Machine-learning estimates, not calculations

Task: estimate the ML-predicted r2SCAN+rVV10 result for the cubic Pd(110)/tetragonal Sn(100) interface.
Answer: work of separation W_sep 3.48 J/m2

Task: estimate the ML-predicted r2SCAN+rVV10 result for Pnma Ir3Si4(100) on I4/mmm NbGa3(101).
Answer: work of separation W_sep 3.17 J/m2

Task: estimate the ML-predicted r2SCAN+rVV10 result for the rhombohedral Mo3Te4(10-11)/cubic Pt(111) interface.
Answer: work of separation W_sep 1.82 J/m2

Q: What does ML-predicted r2SCAN+rVV10 give for Ni(001)/C(0001) (graphite type) (remark: this method failed its lab check)?
A: The work of separation W_sep is 0.63 J/m2.